Rough figures, taken from calculations and perturbed at random.

The approximate HSE06 result for the (+1/+2) charge transition level below the CBM of the complex formed by nitrogen replacing oxygen and a missing oxygen atom (N(O)–v(O)) in HfSiO4 (I4_1/amd) is about 5.9 eV.
What does approximate HSE06 give for the (-1/0) charge transition level below the CBM of the complex formed by gallium replacing zirconium and magnesium replacing zirconium (Ga(Zr)–Mg(Zr)) in baddeleyite (ZrO2) (remark: the host may rearrange around Ga_Zr–Mg_Zr(0); the host may rearrange around Ga_Zr–Mg_Zr(-1))? about 3.51 eV.
As for a missing oxygen atom (v(O)) in α-quartz SiO2, the (0/+2) charge transition level below the CBM with approximate HSE06 comes out at about 5.65 eV.
Based on approximate HSE06, the (-1/0) charge transition level below the CBM for a missing sulfur atom (v(S)) in tungstenite (WS2) (P6_3/mmc) is estimated at 0.48 eV.
Based on approximate HSE06, the (0/+1) charge transition level below the CBM for a magnesium-vacancy complex (Mg(C)–v(C)) in diamond (C) is estimated at 5.05 eV.
What does approximate HSE06 give for the (0/+1) charge transition level below the CBM of the complex formed by a substitutional sulfur atom and a fluorine interstitial defect (S(Si)–F(i)) in diamond cubic Si (Fd-3m)? about -0.19 eV.
For reference, the approximate PBE0 (-1/+1) charge transition level below the CBM for Ge on Ga's site next to a vacancy of O in beta-Ga2O3 (C2/m) (remark: at or just beyond a band edge in HSE06) is about 0.70 eV.
Approximate HSE06 puts the (-1/0) charge transition level below the CBM for Ga vacancy in zinc-blende GaP (F-43m) (remark: v_Ga can rearrange into a lower defect) at about 1.44 eV.
The (+1/+3) charge transition level below the CBM obtained with approximate HSE06 for the complex formed by carbon replacing oxygen and nitrogen replacing oxygen (C(O)–N(O)) in HfZrO4 (Pc, ordered mixed crystal) (remark: a level of C_O–N_O may be missing) is about 2.43 eV.
Question: For the complex formed by aluminum replacing zirconium and scandium replacing hafnium (Al(Zr)–Sc(Hf)) in HfZrO4 (Pc, ordered mixed crystal) (remark: Al_Zr–Sc_Hf(+2) can rearrange into a lower defect; the host may rearrange around Al_Zr–Sc_Hf(+2); the host may rearrange around Al_Zr–Sc_Hf(0); Al_Zr–Sc_Hf can rearrange into a lower defect), what is the (0/+2) charge transition level below the CBM in approximate HSE06? Answer: about 5.1 eV.
Result for Ti on Si's site next to interstitial N in 4H-SiC (P63mc) (remark: Ti_Si–N_i can rearrange into a lower defect), approximate HSE06 level, (+1/+2) charge transition level below the CBM: 2.67 eV.
Our approximate HSE06 estimate of the (0/+1) charge transition level below the CBM for the complex formed by calcium replacing hafnium and a copper interstitial defect (Ca(Hf)–Cu(i)) in m-HfO2 is about 4.57 eV.
Here the (+2/+3) charge transition level below the CBM for the complex formed by carbon replacing phosphorus and zinc replacing indium (C(P)–Zn(In)) in zincblende InP (remark: C_P–Zn_In(+3) has rearranged away from the named sites; C_P–Zn_In(+2) can rearrange into a lower defect; the host may rearrange around C_P–Zn_In(+2); at or just beyond a band edge in HSE06) is given by approximate HSE06 as 1.6 eV.
Using approximate HSE06, we find that the (-1/0) charge transition level below the CBM for the complex formed by carbon replacing phosphorus and a phosphorus-on-indium antisite defect (C(P)–P(In)) in zincblende InP (F-43m) is about -0.20 eV.
Modelling O on N's site next to interstitial N in wurtzite AlN (P63mc) (remark: O_N–N_i(-2) has rearranged away from the named sites) with approximate HSE06, one finds that the (-2/0) charge transition level below the CBM is 2.29 eV.
